# A fitted model's guesses for possibly hypothetical materials (not calculations)

| crystal | symmetry | method | result |
|---|---|---|---|
| La(SeO4)Cl | P21/c | ML-r2SCAN | effective hole mass 2.5 mₑ |
| MgMnTi2O6 | C2/c | ML-r2SCAN | effective hole mass 14 mₑ |
| NdMgB5O10 | Imma | ML-r²SCAN+U | effective hole mass 4 mₑ |
| C4H8CaO10P2 | P2/c | ML-r²SCAN+rVV10 | effective hole mass 11 mₑ |
| B₉H₂₀Br₅N | No. 82 | ML-r²SCAN+rVV10 | effective hole mass 12 mₑ |
| BaAg₂SnS₄ (barium silver tin sulfide) | No. 23 | ML-r2SCAN | effective hole mass 0.5 mₑ |
| CoAsF5 | R3 | ML-r²SCAN+U | effective hole mass 17 mₑ |
| Ba8LaZr6TaO24 | Pm-3m | ML-r2SCAN | effective hole mass 2.3 mₑ |
| RbTaAl2O6 | Pmn21 | ML-r2SCAN | effective hole mass 4 mₑ |
| RbPaTiN₄ (rubidium protactinium titanium nitride) | No. 4 | ML-r²SCAN+U | effective hole mass 1.7 mₑ |
| ordered Sr₀.₅Ca₀.₅RuO₄ | No. 164 | ML-r2SCAN | effective hole mass 10 mₑ |
| Lu₂SnBi₆O₁₃ (lutetium tin bismuth oxide) | No. 13 | ML-r2SCAN | effective hole mass 2.4 mₑ |
| SnNb2O7 | Cmmm | ML-r²SCAN, without spin-orbit coupling, averaged at 300 K, over all directions | avg. m_h* 2.3 mₑ |
| CsSi (cesium silicide) | No. 218 | ML-r2SCAN | effective hole mass 4 mₑ |
| Tb₂SiO₄Te | No. 57 | ML-r2SCAN | effective hole mass 0.7 mₑ |
| Cs₂NaVInNiF₉ | No. 146 | ML-r²SCAN+U | effective hole mass 30 mₑ |